Approximate values: calculated results with some random noise added.

System: S in place of Ge or Si at the interface of Si0.5Ge0.5 on Si(110) (1.19×10¹⁴ per cm²) (remark: the alloy is an ordered stand-in); functional: approximate DFT-r2SCAN; energy of segregation from the silicon interior to the interface: -0.1 eV.
The table lists the approximate DFT-r2SCAN E(-1/0) - E_VBM for a complex of a calcium-on-aluminum substitution and a calcium-on-aluminum substitution in AlN as 0.72 eV.
Within the approximate DFT-r2SCAN approximation, the (0 0 1) in-plane migration barrier for manganese interstitial migration in BN (P6_3/mmc, hexagonal, hexagonal, q=+2, unpaired electrons: 5) takes the value about 0.1 eV.
In the case of Si incorporated on Al or Ga sites at the Al0.25Ga0.75N/GaN(0001) heterojunction interface (2.85×10¹⁴/cm²), the interface segregation energy with respect to a bulk-like site in GaN from approximate DFT-HSE06 is 0.1 eV.
Question: For single-layer PtS2 on a Zn(0001) electrode, what is the work per unit area to rigidly separate the interface in approximate r2SCAN+rVV10? Answer: 0.7 J m⁻².
For reference, the approximate DFT-HSE06 metastable E_CBM - E(-2/-1) for a complex of a germanium-on-zirconium substitution and a calcium-on-zirconium substitution in m-ZrO2 is 4.3 eV.
We consider a complex of a zinc-on-gallium substitution and a beryllium-on-gallium substitution in beta-Ga2O3, for which the approximate DFT-HSE06 binding energy E_b (E_F at midgap, energy cost of separating the pair) is about -0.10 eV.
For the E(0/+1) - E_VBM of a complex of a zirconium-on-scandium substitution and a nitrogen-on-oxygen substitution in C-type Sc2O3, approximate PBE0 yields about 2.31 eV.
According to approximate DFT-r2SCAN, the energy of segregation from the silicon interior to the interface for F (interstitial) at the boundary between the GaP layer and the underlying Si(001) (0.84×10¹⁴/cm²) equals about -0.46 eV.
